| formula | space group | method | static relative permittivity |
|---|---|---|---|
| MoMnAc$_4$Li$_2$O$_{12}$ | No. 14 | ML-r2SCAN+U and HSE06 | 29.1 |
| MgCoSeNO6 | P21/c | ML-r2SCAN+U and HSE06 | 6.27 |
| Ba2VO3 | P-3m1 | ML-r2SCAN+U, with HSE06's ε∞ | 19.4 |
| Na$_2$Ti$_3$O$_8$ | No. 11 | ML-r2SCAN0 | 17.2 |
| ordered W$_{0.75}$Mo$_{0.25}$SeS | No. 187 | ML-r2SCAN and r2SCAN+rVV10 | 11.6 |
| W$_2$Np$_2$Na$_6$O$_{13}$ | No. 46 | ML-r2SCAN | 18.4 |
| C8H16Au2N8Zn | C2/m | ML-r2SCAN and r2SCAN+rVV10 | 4.91 |
| VLaSb | No. 4 | ML-r2SCAN+rVV10 | 25.6 |
| Sn$_{11}$Ge$_{12}$TeO$_{48}$ | No. 65 | ML-r2SCAN+U and HSE06 | 15.3 |
| SrLa2MnS5 | I4/mcm | ML-r2SCAN and HSE06 | 23.1 |
| GeSi2N4 | P-3m1 | ML-r2SCAN and r2SCAN+rVV10 | 7.7 |
| Li4CoSbO6 | C2 | ML-r2SCAN+U, with HSE06's ε∞ | 12.7 |
| K3Al6InGa2Te12 | P1 | ML-r2SCAN and r2SCAN+rVV10 | 11.7 |
| Cu2MgSiS4 | Pmn21 | ML-r2SCAN | 8.1 |
| C2H9FeNO7P2 | P-1 | ML-r2SCAN+U and HSE06 | 5.57 |
| MoEuO$_4$F | No. 14 | ML-r2SCAN and HSE06 | 10.8 |
| Au$_2$BaGeSeS$_3$ | No. 1 | ML-r2SCAN and r2SCAN+rVV10 | 12.1 |
| SrPtAs$_2$O$_8$ | No. 15 | ML-r2SCAN | 9.0 |
| Ti$_3$Ca$_2$O$_8$ | No. 12 | ML-r2SCAN+rVV10 | 45.3 |
| Ca$_3$SiSn$_2$WO$_{12}$ | No. 164 | ML-HSE06 | 20.3 |
| Sc$_2$In$_2$BaO$_7$ | No. 136 | ML-r2SCAN and HSE06 | 18.3 |
| Cu$_6$Zn$_{12}$Mn$_3$Sc$_2$Se$_{21}$ | No. 160 | ML-r2SCAN | 10.9 |
| VMg$_2$BiO$_6$ | No. 62 | ML-r2SCAN | 12.0 |
| SrHgSe$_2$ | No. 122 | ML-r2SCANh | 15.7 |
| Na$_2$TaO$_6$P | No. 15 | ML-r2SCANh | 10.0 |
| NaY2AgO4 | P-1 | ML-r2SCAN | 12.2 |
| Na$_3$NiCO$_7$P | No. 11 | ML-r2SCAN | 6.41 |
| C$_8$H$_3$NOS$_2$ | No. 14 | ML-HSE06 | 4.67 |
| Dy2MgS4 | Fd-3m | ML-r2SCAN | 12.2 |
| La3YAl8N12 | P1 | ML-r2SCAN | 16.7 |
| GaGeSiP | No. 10 | ML-r2SCAN+rVV10 | 12.7 |
| sodalite-type Li$_4$Be$_3$P$_3$O$_{12}$Br | - | ML-r2SCAN | 5.22 |